1. CsGdHgSe3 (space group Cmcm, #63): ML-r2SCAN+rVV10 mean phonon frequency 101 cm-1
2. YHoPu6F30 (space group R3m, #160): ML-r²SCAN mean phonon frequency 250 cm-1
3. BeSiAsP (space group Cc, #9): ML-r²SCAN mean phonon frequency 343 cm-1
4. LaInBiSb (space group P21/m, #11): ML-r2SCAN+rVV10 mean phonon frequency 91 cm-1
5. LaCu6In6 (space group Immm, #71): ML-r²SCAN mean phonon frequency 119 cm-1
6. BaGaF5 (space group C2/c): ML-r²SCAN mean phonon frequency 253 cm-1
7. Sc2MoN4 (space group C2/m, #12): ML-r2SCAN+U mean phonon frequency 398 cm-1
8. BaBi6WSe3O22 (space group Cm, #8): ML-r²SCAN mean phonon frequency 336 cm-1
9. V3O4 (space group I41/amd): ML-r2SCAN+U mean phonon frequency 378 cm-1
10. Be2B2O5 (space group Cc, #9): ML-r²SCAN mean phonon frequency 689 cm-1
11. Zn4TeSe3 (space group Pmm2, #25): ML-r2SCAN+rVV10 mean phonon frequency 147 cm-1
12. CsUO2(BO3) (space group P21/c): ML-r²SCAN mean phonon frequency 409 cm-1
13. Sb8TeSe8S3 (space group I4/mmm, #139): ML-r2SCAN+rVV10 mean phonon frequency 120 cm-1
14. KSbO3 (space group Fd-3m, #227): ML-r²SCAN mean phonon frequency 346 cm-1
15. LaScSi (space group I4/mmm): ML-r²SCAN mean phonon frequency 160 cm-1
16. ZrPt3 (space group Pm-3m): ML-r²SCAN mean phonon frequency 129 cm-1
17. Mn2FePtO6 (space group P1, #1): ML-r2SCAN+U mean phonon frequency 358 cm-1
18. CuFeRh4Se8 (space group F-43m, #216): ML-r²SCAN mean phonon frequency 174 cm-1
19. Rb6Mo2O7ClF3 (space group P3m1, #156): ML-r²SCAN mean phonon frequency 250 cm-1
20. AgGaTe2 (space group Pna21): ML-r2SCAN+rVV10 mean phonon frequency 116 cm-1
21. Sr2SnO4 (space group P-1, #2): ML-r²SCAN mean phonon frequency 291 cm-1
22. Dy3FeGaO7 (space group P63, #173): ML-r²SCAN mean phonon frequency 315 cm-1
23. Na2Te (space group Pnma): ML-r2SCAN+rVV10 mean phonon frequency 116 cm-1
24. ZnAl2As2Te (space group P-1): ML-r²SCAN mean phonon frequency 198 cm-1
25. SrVO3I (space group R3, #146): ML-r²SCAN mean phonon frequency 307 cm-1
26. MgSnAsP (space group I212121, #24): ML-r²SCAN mean phonon frequency 202 cm-1
27. MgCo2SbO6 (space group R3, #146): ML-r2SCAN+U mean phonon frequency 402 cm-1
28. MgTl2S4 (space group Fd-3m, #227): ML-r²SCAN mean phonon frequency 179 cm-1
29. Sr5Nb3O12F (space group P63/m): ML-r²SCAN mean phonon frequency 314 cm-1
30. elpasolite Rb2NaCuF6: ML-r²SCAN mean phonon frequency 227 cm-1
31. Rb2Nb3O5Cl7 (space group P-1, #2): ML-r²SCAN mean phonon frequency 240 cm-1
32. Mo2C (space group P-3m1): ML-r²SCAN mean phonon frequency 328 cm-1